Predictions of a model fitted to DFT for known or invented materials

We ran ML-r2SCAN on tetragonal Ni2Be2Mg (I4/mmm, #139) and found that its bulk modulus K is 126 GPa.